| Formula | Space group | Theory | Incompressibility [GPa] |
|---|---|---|---|
| Mn18Be8AlGe27 | P4mm | ML-r2SCAN | 103 |